Pt₄GaHg₃ (110) surface in P4/mmm, #123 / ML-r2SCAN / surface energy 0.83 J/m2
CrSbS₄ homobilayer / ML-r2SCAN+rVV10 (remark: this method failed a lab check) / work of separation 0.272 J/m²
tetragonal PdS (palladium sulfide) in P4₂/m, no. 84, Tm substituting for Pd / ML-r2SCAN with HSE06 band edges (remark: further charges may be stable; 4f levels left out) / transition level above valence band (+1/0) 0.81 eV
P42/mnm MoO2(100) on P-3m1 ZrSe2(0001) / ML-r2SCAN+rVV10 (remark: this method failed a lab check) / work of separation 0.19 J/m²
Ta₂B(211) [I4/mcm]/Ca₃AsN(100) [Pnma] stack / ML-r2SCAN+rVV10 with HSE06 band edges (remark: this method failed a lab check) / electron barrier 0.75 eV
MgAuTe (100) surface in P2₁3, #198 / an ML model of the study of adsorption in HSE06 (starting from r2SCAN's structures) / adsorption energy of HCOO by HSE06 -1.87 eV
BaCu₈Sn₃Se₃S₈ in R3m, #160, Va_{S} center / ML-r2SCAN with HSE06 band edges (remark: further charges may be stable) / transition level above valence band (+1/0) 0.25 eV
β-Al0.75Ga1.25O3/β-Al1.5In0.5O3 on β-In0.25Ga1.75O3(−201) / an ML model of a dielectric-dependent hybrid + SOC (remark: this method failed a lab check) / hole barrier from the first layer into the second 0.07 eV